Surrogate-model predictions

MgF<sub>2</sub>(110) covered by PtO<sub>2</sub>(010) / ML-predicted r²SCAN+rVV10 / work of separation 0.4 J/m^2
TiW(100) [bcc (100)] covered by Sb(0001) / ML-predicted r²SCAN+rVV10 / work of separation 2.4 J/m^2